Estimated by a model fitted to DFT

Crystal; Theory; Remark; Result
Cmcm SrSn(111) on P6/mmm YSi2(10-11); ML-estimated r2SCAN+rVV10; -; separation work 1.16 J m-2
body-centered cubic Nb(110) covered by C49 HfGe₂(010); ML-estimated r2SCAN+rVV10; -; separation work 4.28 J m-2
monoclinic MgWO₄(110) covered by hexagonal close-packed Os(0001); ML-estimated r2SCAN+rVV10; this method failed a lab check: work of separation; separation work 1.35 J m-2
B3 AlSb(110) covered by cuprite Cu₂O(110); ML-estimated r2SCAN+rVV10; -; separation work 1.59 J m-2
Fm-3m ThN(110) on P42/mnm V8N(100); ML-estimated r2SCAN+rVV10; -; separation work 3.23 J m-2
Pb(001) in contact with olivine-type BeAl₂O₄(101); ML-estimated r2SCAN+rVV10; this method failed a lab check: a work of adhesion's change between two substrates; ideal work of separation (W_sep) 0.53 J m-2
R-3m RbSmO2(0001) on P42/mnm TiO2(100); ML-estimated r2SCAN+rVV10; -; separation work 0.54 J m-2
Im-3m Ta(110) on Pnma Sr2Sn(001); ML-estimated r2SCAN+rVV10; this method failed a lab check: work of separation; separation work 1.75 J m-2